{"formula": "Cr(110)/TaSi₂(11−21) interface", "xc": "ML-r2SCAN+rVV10", "remark": "this method failed a lab check", "work of separation [J/m²]": 4.1}
{"formula": "TiN(001)/YF₃(010) interface", "xc": "ML-r2SCAN+rVV10 with HSE06 band edges", "electron barrier [eV]": 2.3}
{"formula": "Ba₄Zn₃Al", "sg": "No. 25", "case": "(010) facet", "xc": "ML-RPBE", "adsorption energy of N by RPBE [eV]": -0.8}
{"formula": "Tl3Ga4Sn3Pd2", "sg": "P-3m1", "case": "(0001) surface", "xc": "ML-DFT (r2SCAN)", "surface energy [J/m²]": 0.2}
{"formula": "a-Hf₀.₆Tm₀.₄O₁.₈ gate dielectric on 4H-SiC", "xc": "ML-r2SCAN with hybrid band edges", "remark": "a learned potential made the glass; this method failed a lab check; 4f levels left out", "electron barrier [eV]": 0.6}
{"formula": "amorphous As45Se39Te16", "xc": "ML-r2SCAN+D3", "remark": "a learned potential made the glass", "formation energy [eV/atom]": 0.0}
{"formula": "interface of Al₀.₈₇₅Ga₀.₁₂₅N with In₀.₁₂₅Al₀.₈₇₅N on GaN(10−10)", "xc": "ML-HSE06+SOC", "remark": "this method failed a lab check", "electron barrier from the first layer into the second [eV]": -0.5}
{"formula": "Nb₄Al₄NiC₈", "sg": "No. 189", "xc": "ML-DFT (r2SCAN)", "plasma energy in r2SCAN [eV]": 2.7}